These calculated values have been blurred a little, so none is exact

approximate HSE06 run on tetragonal HfSiO4 in I41/amd, #141, Hf-site Ti adjacent to Hf-site La finished: E(-/2-) - E_VBM = 3.82 eV
approximate HSE06 run on GaAs, Ga-site Cu adjacent to an As antisite on the Ga site finished: complex binding energy (As_Ga^{••} + Cu_Ga′ → (As_Ga-Cu_Ga)^{•}, positive if bound) = 0.95 eV